{"formula": "monoclinic Na₂SbAsTe₄ (001)", "sg": "P2/m", "xc": "ML-r2SCAN+rVV10", "ionization potential [eV]": 3.8}
{"formula": "BaLuCuTe3", "sg": "Cmcm", "case": "(130) surface", "xc": "ML-r2SCAN+rVV10", "ionization potential [eV]": 4.2}
{"formula": "orthorhombic CaSO₄ (100)", "sg": "Cmcm", "xc": "ML-r2SCAN meta-GGA", "ionization potential [eV]": 7.8}
{"formula": "tetragonal PbMg₂₃Zn₈S₃₂ (001)", "sg": "P4̄2m", "xc": "ML-r2SCAN meta-GGA", "ionization potential [eV]": 5.4}
{"formula": "tetragonal SrBeI₄ (112)", "sg": "I4₁/a", "xc": "ML-r2SCAN+rVV10", "ionization potential [eV]": 6.4}
{"formula": "cubic Y₃InO₆ (111)", "sg": "Ia3̄", "xc": "ML-r2SCAN meta-GGA", "ionization potential [eV]": 5.9}
{"formula": "monoclinic CH₇CuN₉ (201)", "sg": "C2/c", "xc": "ML-r2SCAN meta-GGA", "ionization potential [eV]": 5.8}
{"formula": "orthorhombic CaCuScTe₂Se (001)", "sg": "Cmcm", "xc": "ML-r2SCAN meta-GGA", "ionization potential [eV]": 4.9}
{"formula": "orthorhombic Hg₂ZnTeS₂ (100)", "sg": "Cmc2₁", "xc": "ML-r2SCAN+rVV10", "ionization potential [eV]": 5.6}
{"formula": "monoclinic LiCu₂CO₄ (111̄)", "sg": "C2/c", "xc": "ML-r2SCAN meta-GGA", "ionization potential [eV]": 4.7}
{"formula": "triclinic Bi₆Cu₅O₁₂ (001)", "sg": "P1̄", "xc": "ML-DFT (PBEsol)", "ionization potential [eV]": 4.3}
{"formula": "monoclinic Li₄Be₂SnGeS₈ (101̄)", "sg": "Pc", "xc": "ML-r2SCAN meta-GGA", "ionization potential [eV]": 6.3}